Approximate values: calculated results with some random noise added.

The migration barrier for 3D diffusion that approximate hybrid DFT (HSE06) assigns to Ti diffusing interstitially in LiTaO$_3$ (R3c, No. 161, rhombohedral, net charge +4) is 3.47 eV.
At the approximate hybrid DFT (HSE06) level, the binding energy of the complex (energy cost of separating the pair) for neutral defects for a Zr-for-Si substitution complexed with a F-for-O substitution in α-quartz SiO$_2$ (remark: the host may rearrange around F_O(0)) is 0.20 eV.
For reference, the approximate PBE0 binding energy of the complex (energy cost of separating the pair) for Ca$_{\mathrm{La}}$ (q = -1) + Hf$_{\mathrm{Al}}$ (q = +1) -> (Ca$_{\mathrm{La}}$-Hf$_{\mathrm{Al}}$) (q = 0) for a Hf-for-Al substitution complexed with a Ca-for-La substitution in rhombohedral LaAlO$_3$ (R-3c, No. 167) is about 0.00 eV.
Method: approximate DFT (r2SCAN); property: metastable (-2/-3) defect level above the top of the valence band; structure: a sulfur divacancy in 2H-MoS$_2$ (P6$_3$/mmc, No. 194) (remark: v_S–v_S(-3) has its parts in two layers; v_S–v_S(-2) may not be converged); value: about 1.1 eV.
Our approximate HSE06 with spin–orbit coupling estimate of the valence-band edge of CdS$_{0.0625}$Se$_{0.9375}$ above that of ZnTe for the CdSe$_{0.9375}$S$_{0.0625}$/ZnTe heterojunction on GaSb(001) is -0.8 eV.
Approximate DFT (r2SCAN) predicts the lowest calculated energy vs. the NN pair (charge +3, separation 4.33 Å) for an O vacancy defect complexed with a Ge-for-Al substitution in α-Al$_2$O$_3$ (remark: Ge_Al–v_O can rearrange into a lower defect) to be about -0.02 eV.
The change in electron barrier height (ΔΦ$_B$,n) obtained with approximate HSE06 with spin–orbit coupling for the In-for-Si substitution at plane 2, site 2 (4-fold coordinated by Si) in wide sample 4 of the a-Ti$_{0.50}$Si$_{0.50}$-on-Si contact is about 0.20 eV.
What does approximate hybrid DFT (HSE06) give for the binding energy of the complex (energy cost of separating the pair) for neutral defects of Cl on O's site next to Li on Zn's site in wurtzite ZnO (P63mc) (remark: a level of Li_Zn(0) may be missing; Li_Zn probably holds its hole too weakly here)? about 3.30 eV.
For the ΔE$_{seg}$ per defect for a Σ3(112) grain boundary in Cu with O in hole 1 and O in hole 3, the approximate r2SCAN (Ansatz, on a learned potential's structure, mesh ang: 32) value is about -1.3 eV.
Method: approximate DFT (r2SCAN); property: binding energy of the complex (energy cost of separating the pair) for Ga$_{\mathrm{Al}}$ (q = 0) + N$_{\mathrm{O}}$ (q = 0) -> (Ga$_{\mathrm{Al}}$-N$_{\mathrm{O}}$) (q = 0); structure: a N-for-O substitution complexed with a Ga-for-Al substitution in α-Al$_2$O$_3$; value: about 0.49 eV.
In the approximate r2SCAN+rVV10 description of ML MoSSe (S side down)/Nb (110), the work per unit area to rigidly separate the interface is 1.83 J/m^2.
If you need the (-1/-3) defect level above the top of the valence band for a Zr vacancy defect complexed with a P-for-Si substitution in zircon-type ZrSiO$_4$ (remark: P_Si–v_Zr can rearrange into a lower defect), approximate DFT (r2SCAN) gives about 1.03 eV.
[approximate hybrid DFT (HSE06)] The binding energy of the complex (energy cost of separating the pair) for N$_{\mathrm{O}}$ (q = +2) + Y$_{\mathrm{Zr}}$ (q = -1) -> (N$_{\mathrm{O}}$-Y$_{\mathrm{Zr}}$) (q = +1) for an Y-for-Zr substitution complexed with a N-for-O substitution in zircon (ZrSiO$_4$) (remark: the host may rearrange around N_O–Y_Zr(+1)) is 0.7 eV.
For interstitial Li at the GaAs/Ge(110) interface (at a coverage of 1.46 × 10¹⁴ atoms cm⁻²), the impurity energy in bulk GaAs relative to bulk germanium expected from approximate hybrid DFT (HSE06) is about 0.2 eV.
Within approximate r2SCAN+rVV10 with HSE06 band edges, the valence-band edge of WTe$_2$ above that of Mo$_{0.5}$W$_{0.5}$Se$_2$ for the 2D heterostructure W$_{0.5}$Mo$_{0.5}$Se$_2$/WTe$_2$ (remark: this method failed a lab check: barrier for holes) comes to 0.91 eV.
